1. Mn₆Al₃Co₂Te₁₂S₂ (Cmcm): ML-r2SCAN+rVV10 mean phonon frequency 150 cm-1
2. Cr₅Al₃ (P6₃/mcm): ML-r2SCAN mean phonon frequency 236 cm-1
3. Li₂CaHf₇Br₃₂ (Pmc2₁): ML-r2SCAN+rVV10 mean phonon frequency 120 cm-1
4. MgB₂C₂N₂ (P3̄m1): ML-r2SCAN mean phonon frequency 720 cm-1
5. PbY₂F₈ (C2/m): ML-r2SCAN mean phonon frequency 242 cm-1
6. BiBr₂ (C2/m): ML-r2SCAN+U+rVV10 mean phonon frequency 87 cm-1
7. Pr₂NbAsO₈ (P1̄): ML-r2SCAN mean phonon frequency 364 cm-1
8. Ca₂Al₆Tl₃W₄O₂₂ (C2/m): ML-r2SCAN+U mean phonon frequency 382 cm-1
9. Ti₃O₃N₂ (Cmc2₁): ML-r2SCAN mean phonon frequency 405 cm-1
10. AgMg2GaSe4 (I-42m): ML-r2SCAN+rVV10 mean phonon frequency 167 cm-1
11. LuRuBi (F-43m): ML-r2SCAN mean phonon frequency 114 cm-1
12. C10H8ClN (Pca21): ML-r2SCAN+rVV10 mean phonon frequency 1104 cm-1
13. BaCa₁₂Mg₃Se₁₆ (P6₃/mmc): ML-r2SCAN+rVV10 mean phonon frequency 154 cm-1
14. Al5B2N7 (Cm): ML-r2SCAN mean phonon frequency 594 cm-1
15. Tl₂ZnTe₂ (Ibam): ML-r2SCAN+rVV10 mean phonon frequency 79 cm-1
16. Zn₃O₂F₂ (P2₁/c): ML-r2SCAN mean phonon frequency 280 cm-1
17. lanthanum orthoniobate (LaNbO₄) (C2/c): ML-r2SCAN mean phonon frequency 340 cm-1
18. RbLi2SbO3 (P321): ML-r2SCAN mean phonon frequency 326 cm-1
19. Na3La18HgO37 (R-3): ML-r2SCAN mean phonon frequency 259 cm-1
20. Ti2P2S (P-3m1): ML-r2SCAN mean phonon frequency 256 cm-1
21. SrGa2Te4 (P4/nbm): ML-r2SCAN+rVV10 mean phonon frequency 116 cm-1
22. RbCeTe₂ (R3̄m): ML-r2SCAN+rVV10 mean phonon frequency 87 cm-1
23. Sr₂Ag₂ZrSe₅ (C2/m): ML-r2SCAN+rVV10 mean phonon frequency 114 cm-1
24. Zn3As2 (P42/nmc): ML-r2SCAN mean phonon frequency 135 cm-1
25. TlGaS₃ (Cmc2₁): ML-r2SCAN+rVV10 mean phonon frequency 191 cm-1
26. Y₂VO₄(PO₄) (I4̄m2): ML-r2SCAN mean phonon frequency 434 cm-1
27. Hf₅ScAlO₁₃ (Fddd): ML-r2SCAN mean phonon frequency 376 cm-1
28. Cs₅Au₃O₂ (Pbam): ML-r2SCAN+rVV10 mean phonon frequency 109 cm-1
29. SrZn₂Bi₂ (P3̄m1): ML-r2SCAN+rVV10 mean phonon frequency 98 cm-1
30. AgYO₂ (P2₁/c): ML-r2SCAN mean phonon frequency 263 cm-1
31. CrTaSe₄S (P2₁/m): ML-r2SCAN+rVV10 mean phonon frequency 182 cm-1
32. MnFe3O5 (Cmcm): ML-r2SCAN+U mean phonon frequency 320 cm-1